Rough figures, taken from calculations and perturbed at random

compound	symmetry	system	functional	remark	result
diamond	-	V_C vacancy	approximate HSE06	-	+2/+1 charge-state transition energy above the VBM -0.11 eV
germanium	-	O atom at an interstitial site beside interstitial H	approximate HSE06	-	binding energy for E_F pinned at the valence band's top 1.4 eV
α-quartz SiO2	-	complex of a single Ga atom replacing Si and C at a site normally held by O at nearest-neighbour separation	approximate HSE06	C_O–Ga_Si can rearrange into a lower defect	energy released by the reaction C_O(-1) + Ga_Si(-1) → C_O–Ga_Si(-2) -0.51 eV
orthorhombic Si2N2O	-	Cu on interstitial sites with charge +1	approximate r2SCAN	-	hopping barrier for long-range diffusion (along [0 0 1]) 0.66 eV
monoclinic HfO2	-	Lu_Hf-Sc_Hf pair	approximate HSE06	the host may rearrange around Lu_Hf–Sc_Hf(+2); the host may rearrange around Lu_Hf–Sc_Hf(+1)	+2/+1 ionization level above the VBM -0.02 eV
AlAs	F-43m	Sb atom at an interstitial site [+1], zinc-blende	approximate HSE06	-	migration barrier (in all three dimensions) 1.18 eV
wurtzite ZnO	P63mc	complex of a copper atom occupying a zinc site and a zinc atom at an interstitial site	approximate HSE06	-	binding energy (positive if they attract) (Cu_Zn(0) + Zn_i(+2) + e⁻ → Cu_Zn–Zn_i(+1)) 2.66 eV
wurtzite GaN	-	Ru in interstitial configuration, q = +2	approximate r2SCAN	At the highest saddle the closed shell isn't the lowest electronic state; If the spin changes on the way, to 2 unpaired electrons, the barrier in r2SCAN could be as low as 2.25 eV; If the spin changes on the way, to 2 unpaired electrons, the barrier in HSE06 could be as low as 2.46 eV	migration barrier (within the (0 0 1) plane) 2.87 eV
zircon-type ZrSiO4	-	Al at a site normally held by Si adjacent to a single La atom replacing Zr	approximate HSE06	-	stabilization energy of the pair in Al_Si(0) + La_Zr(-1) → Al_Si–La_Zr(-1) -0.12 eV
rock-salt MgO	-	nearest-neighbor pair of a missing O atom and Na on the Mg site	approximate HSE06	-	binding energy (positive if they attract) (Na_Mg(-1) + v_O(0) → Na_Mg–v_O(-1)) 0.02 eV
4H-SiC	-	Si_C-Ti_Si complex	approximate HSE06	-	ε(0/-1) − E_V 2.73 eV
β-Ga2O3	-	first-neighbour pair formed by one Mg atom in place of a host Ga atom and Mg on the Ga sublattice	approximate HSE06	-	fixed-charge binding energy (q = 0) 0.13 eV
θ-Al2O3	-	As_i(-1)	approximate HSE06	-	long-range migration barrier (along [0 1 0]) 1.12 eV
A-La2O3	-	nitrogen replacing an oxygen atom next to a vacancy on the lanthanum site	approximate HSE06	N_O–v_La(+4) may not be converged	+4/+2 ionization level above the VBM 1.37 eV
Hf0.5Zr0.5O2 in hafnia's polar orthorhombic form, with Hf and Zr in alternate (001) planes	-	+1 state of interstitial Br	approximate r2SCAN	-	activation energy for migration (along [0 0 1]) 1.39 eV
hafnon (HfSiO4)	-	N substituting for O next to Y replacing a Hf atom	approximate HSE06	-	binding energy (positive if they attract) (N_O(0) + Y_Hf(-1) → N_O–Y_Hf(-1)) -0.08 eV
cubic BAs	F-43m	C on As's site next to interstitial H	approximate HSE06	-	energy released by the reaction C_As(-1) + H_i(0) → C_As–H_i(-1) 1.07 eV
β-Si3N4	-	O interstitial with the P-on-Si substitution as its nearest neighbour	approximate HSE06	-	fixed-charge binding energy (q = +1) -0.01 eV
monoclinic ZrO2	P21/c	1NN complex of the Ca-on-Zr substitution with one Ti atom in place of a host Zr atom	approximate HSE06	the host may rearrange around Ca_Zr–Ti_Zr(+1); a lower state of Ca_Zr–Ti_Zr(+1) may be missing; the host may rearrange around Ca_Zr–Ti_Zr(0)	location of ε(+1/0) above the valence band edge 1.13 eV
rutile TiO2	-	1NN complex of Nb at a site normally held by Ti with one Al atom in place of a host Ti atom	approximate HSE06	sensitive to the host's soft mode	binding energy, neutral complex from neutral partners 3.01 eV
wurtzite AlN	P63mc	Hf_Al-Zr_Al pair	approximate HSE06	-	Fermi-level-dependent binding energy at mid-gap -0.75 eV
diamond cubic Si	Fd-3m	Sb_Si-H_i complex	approximate HSE06	-	binding energy (positive if they attract) (between neutral defects) 1.58 eV
tetragonal SrTiO3	-	Mg on Ti's site next to Sc on Ti's site	approximate HSE06	sensitive to the host's soft mode; the perfect host can distort, which the reference lacks	stabilization energy of the pair in Mg_Ti(-2) + Sc_Ti(-1) → Mg_Ti–Sc_Ti(-3) 0.07 eV
C-type Sc2O3	-	F on O's site next to a vacancy of O	approximate HSE06	-	+1/0 level relative to the VBM 4.66 eV
rhombohedral LaAlO3	R-3c	V_La defect with one N atom in place of a host O atom as its nearest neighbour	approximate HSE06	-	binding energy (positive if they attract) (N_O(0) + v_La(-3) → N_O–v_La(-3)) 0.29 eV
crystalline InGaZnO4, with Ga and Zn ordered in rows	-	interstitial F atom next to a single H interstitial	approximate HSE06	-	+1/0 charge-state transition energy above the VBM 0.69 eV
bulk hexagonal BN	-	first-neighbour pair formed by Mg substituting for B and B occupying one N site	approximate HSE06	-	transition level for 0/-1 relative to the VBM 2.79 eV
zinc-blende GaAs	F-43m	complex of a vacant As site and C occupying one As site at nearest-neighbour separation	approximate HSE06	v_As can rearrange into a lower defect	reaction energy gain for C_As(-1) + v_As(+3) → C_As–v_As(+2) 0.87 eV
CaF2	Fm-3m	Mg migration by the interstitial mechanism, fluorite-type, charge +2	approximate r2SCAN	-	migration energy (in all three dimensions) 2.21 eV
zinc-blende InP	F-43m	extra H atom between lattice sites and a single Sn atom replacing In on neighbouring sites	approximate HSE06	-	complex binding energy with E_F at the valence band's top -0.49 eV
InGaAs2	-	+2 state of interstitial Zn atoms, ordered zinc-blende	approximate r2SCAN	-	activation energy for migration (within the (0 0 1) plane) 1.06 eV